Approximate values from a learned model for possibly hypothetical materials.

We ran ML-DFT-r2SCAN on GaLa3S7V in P63 and found that its conduction-band effective mass is 4.5 m₀.

When AgGa4InTe8 in P-42m is calculated with ML-r2SCAN+rVV10, the conduction-band effective mass is 0.198 m₀.

When AgB18H16N4 in C2/c is calculated with ML-r2SCAN+rVV10, the conduction-band effective mass is 4.5 m₀.

We ran ML-r2SCAN+U on FeMnO6Te in P42nm and found that its conduction-band effective mass is 1.98 m₀.

When Ba2HO6Os in P2 is calculated with ML-DFT-r2SCAN, the conduction-band effective mass is 3.7 m₀.

When Fe2O11P3Zn in P-1 is calculated with ML-r2SCAN+U, the conduction-band effective mass is 28 m₀.

We ran ML-r2SCAN+U on InMo2NaO8 in Pbcn and found that its conduction-band effective mass is 4.4 m₀.

We ran ML-r2SCAN+rVV10 on Ba11P10 in R3m and found that its conduction-band effective mass is 1.69 m₀.